# Machine-learning estimates (not calculations)

Crystal; Symmetry; Case; Method; Remark; Result
rhombohedral CuRhO2(01-12)/cubic lead selenide (100) interface; -; -; ML-r2SCAN+rVV10; this method failed a lab check; work of separation 1.07 J/m²
monolayer GeS on ZrSiSe; -; -; ML-r2SCAN+rVV10; -; unrelaxed work of separation 0.30 J/m²
CaBi2ZrS6; R-3m; interstitial Zr (Zr(i)) diffusion, ion charge: 1, path: the easiest; ML-HSE06 on a learned potential's paths; -; migration barrier 1.52 eV
monolayer phosphorene supported on ruthenium(10-11); -; -; ML-r2SCAN+rVV10 with HSE06 band edges; this method failed a lab check; electron barrier 0.55 eV